{"formula": "Ga3AlP4", "sg": "P-43m", "case": "Mg on Ga's site", "xc": "ML-HSE06", "remark": "further charges may be stable", "(0/−) thermodynamic transition level above the valence band edge [eV]": 0.06}
{"formula": "Li4Cu2SbTe9As6P", "sg": "P-1", "case": "C incorporated on the P sublattice (CP)", "xc": "ML-HSE06", "remark": "further charges may be stable", "(0/−) thermodynamic transition level above the valence band edge [eV]": 0.07}